Learned estimates of DFT results (not simulated directly).

| Compound | Symmetry | Case | Method | Remark | Result |
|---|---|---|---|---|---|
| InP (001) contacted by YSe | - | - | ML-r²SCAN with HSE06 band edges | this method failed a lab check | electron barrier 0.32 eV |
| NbOsO4 | #14 | neutral V(Nb), Nb-rich | ML-r²SCAN | - | defect formation energy 6.17 eV |
| MnSn(PO4)2 | #11 | - | ML-r²SCAN+U | without LO-TO splitting | top optical phonon 1235 cm⁻¹ |
| BiTa2S6 | #215 | - | ML-r²SCAN+rVV10 | - | bulk modulus 46.2 GPa |